Neural-network predictions for materials that may not exist (not simulated directly)

Task: estimate the ML-r2SCAN+rVV10 result for amorphous Ga0.33Sn0.27In0.23Si0.17O1.72 (remark: a learned potential made the glass).
Answer: Young's modulus 107 GPa

Q: What does ML-r²SCAN give for Mg4BeO5 (I-4m2)?
A: The optical permittivity ε_opt is 2.88.